Learned estimates of DFT results for known or invented materials (not calculations):

an ML model of the study of a defect (r2SCAN, against HSE06's band edges) run on ordered Al₂PI₁.₆₂₅Br₁.₃₇₅ (P1), Te substitutional on I (Te_I) (remark: further charges may be stable) finished: defect's formation energy in mid-gap, under the growth that favours it = 0.59 eV
ML-r2SCAN with HSE06 band edges run on magnesium selenide (Fm3̄m), Cl substitutional on Se (Cl_Se), in the growth limit that most favours this defect (remark: further charges may be stable) finished: formation energy with Fermi level in mid gap = -0.58 eV